# Values estimated by a neural network for real and hypothetical materials (not calculations)

Formula  Method  Remark  Result
Al₀.₁₈₇₅Ga₀.₈₁₂₅As₀.₄₃₇₅P₀.₅₆₂₅–GaAs heterointerface, pseudomorphic on GaAs(001)  ML-HSE06 + spin-orbit coupling  this method failed a lab check  band offset CBM(GaAs) − CBM(Al₀.₁₈₇₅Ga₀.₈₁₂₅As₀.₄₃₇₅P₀.₅₆₂₅) -0.21 eV
ZnSTe (Te fraction 0.6875)–InGaP (In fraction 0.5) heterointerface, pseudomorphic on GaAs(110)  ML-HSE06 + spin-orbit coupling  this method failed a lab check  band offset CBM(In₀.₅Ga₀.₅P) − CBM(ZnS₀.₃₁₂₅Te₀.₆₈₇₅) -0.23 eV
In0.75Al0.25As/In0.25Al0.75As0.5625Sb0.4375 on InP(001)  ML-HSE06 + spin-orbit coupling  this method failed a lab check  band offset CBM(In₀.₂₅Al₀.₇₅As₀.₅₆₂₅Sb₀.₄₃₇₅) − CBM(In₀.₇₅Al₀.₂₅As) 0.82 eV
InAsSb (Sb fraction 0.125)–InGaSb (In fraction 0.125) heterointerface, pseudomorphic on InAs₀.₆₂₅Sb₀.₃₇₅(001)  ML-HSE06 + spin-orbit coupling  this method failed a lab check  band offset CBM(In₀.₁₂₅Ga₀.₈₇₅Sb) − CBM(InAs₀.₈₇₅Sb₀.₁₂₅) 0.70 eV